Learned estimates of DFT results for known or invented materials (not calculations):

At the ML-r²SCAN with HSE06 band edges level, Nd on Y's site in YSF [P4/nmm] (in the growth that favours it most) (remark: further charges may be stable) shows a formation energy with the Fermi level at midgap of 0.18 eV.